Surrogate-model predictions for materials that may not exist.

With ML-r2SCAN with HSE06 band edges, we obtain for Ca on Zn's site in CaZn3S4 (space group I-42m) (in the growth that favours it most) (remark: further charges may be stable) a formation energy (EF = Eg/2) of 0.53 eV.